| Compound | Functional | Interfacial energy [J m-2] |
|---|---|---|
| interface between ZrRu2 and Si(111) | ML-DFT-r2SCAN | -0.44 |
| interface between Ta2AlC and H-terminated diamond(100) | ML-DFT-r2SCAN | 2.51 |